The following values are all machine-learning estimates of the named functional's results, rather than calculations or measurements. Some random noise has been added.

Checked the estimated HSE06 binding energy (positive if they attract) (between neutral defects) for the Re_B–V_B center in zinc-blende boron nitride and got 3.9 eV.
In this work, the minimum segregation energy (interface minus semiconductor interior, at the most favourable site) for Se substituting for Si at the junction of WC and Si (100) (remark: an idealized interface) at the estimated r2SCAN level is about -1.4 eV.
We consider monolayer WS2 containing a vacant S site and substitutional vanadium on the W site as nearest neighbours, for which the estimated HSE06 binding energy (energy released when two neutral defects form a neutral pair) is 0.51 eV.
We consider the Sn (100)/FeSi-type CoSi (110) junction incorporating N at a coverage of 0.88 ML (remark: this method has passed no lab check, and failed one on pairs that react), for which the estimated r²SCAN+rVV10 work of adhesion (energy per area to part the interface into relaxed surfaces, leaving the impurity where the energy is lower) is 1.7 J/m^2.
The film-substrate work of separation (including relaxation, with the impurity remaining on the surface where it is more stable) that estimated r²SCAN+rVV10 assigns to Na (110) on N-terminated TaN (11-21) (ε-TaN type) with F at a dose of 1.4e15 cm^-2 trapped beneath the film (remark: this method has passed no lab check, and failed one on pairs that react) is about 1.0 J/m^2.
As for the O_i defect at the junction of Yb and Si (111) (remark: an idealized interface), the interfacial segregation energy with estimated r2SCAN comes out at -2.4 eV.
